Approximate values from a learned model for materials that may not exist (not simulated directly)

At the ML-DFT-r2SCAN level, the crystalline MoTa/amorphous HfO2 interface (remark: a learned potential made the glass) shows a unrelaxed work of separation of 2.89 J/m².

At the ML-DFT-r2SCAN level, the AlMg/amorphous HfO2 interface (remark: a learned potential made the glass) shows a unrelaxed work of separation of 1.97 J/m².

According to ML-DFT-r2SCAN, crystalline Ta3Be on amorphous SiO2 (remark: a learned potential made the glass) has a unrelaxed work of separation of 2.77 J/m².

According to ML-DFT-r2SCAN, the Mo3Lu/amorphous HfO2 interface, with 2 O/nm² at the interface (remark: a learned potential made the glass) has a unrelaxed work of separation of 3.58 J/m².

At the ML-DFT-r2SCAN level, LaTa on amorphous ZrO2 (remark: a learned potential made the glass) shows a unrelaxed work of separation of 3.37 J/m².

According to ML-DFT-r2SCAN, crystalline Ta3CoN4 on amorphous Al2O3 with 7 O/nm² between them (remark: a learned potential made the glass) has a unrelaxed work of separation of 3.43 J/m².

According to ML-DFT-r2SCAN, the YSc/amorphous Al2O3 interface (remark: a learned potential made the glass) has a unrelaxed work of separation of 4.33 J/m².

According to ML-DFT-r2SCAN, the Ni3Bi/amorphous ZrO2 interface, with 4.5 O/nm² at the interface (remark: a learned potential made the glass) has a unrelaxed work of separation of 1.75 J/m².

According to ML-DFT-r2SCAN, the AlPd/amorphous ZrO2 interface (remark: a learned potential made the glass) has a unrelaxed work of separation of 1.76 J/m².

According to ML-DFT-r2SCAN, Au3Al on amorphous ZrO2 (remark: a learned potential made the glass) has a unrelaxed work of separation of 1.52 J/m².

According to ML-DFT-r2SCAN, the Tl3Rh/amorphous ZrO2 interface (remark: a learned potential made the glass) has a unrelaxed work of separation of 0.30 J/m².

According to ML-DFT-r2SCAN, the Y3Nb/amorphous SiO2 interface (remark: a learned potential made the glass) has a unrelaxed work of separation of 3.46 J/m².